# A fitted model's guesses

With ML-r2SCAN+rVV10, we obtain for amorphous As8Sb29Se63 (at.%) (remark: a learned potential made the glass) a mean coordination number ⟨r⟩ of 2.5. With ML-r2SCAN+rVV10, we obtain for amorphous Ga5As80Sb15 (at.%) (remark: a learned potential made the glass) a mean coordination number ⟨r⟩ of 3.0.